Estimates from a network trained on simulations for real and hypothetical materials (not calculations)

When Hf2Al4CoNiPt in Pmmm is calculated with ML-r²SCAN, the largest atomic magnetic moment is 0.7 μB.
When Ta3SiIr in Pm-3m is calculated with ML-r²SCAN, the largest atomic magnetic moment is 0.20 μB.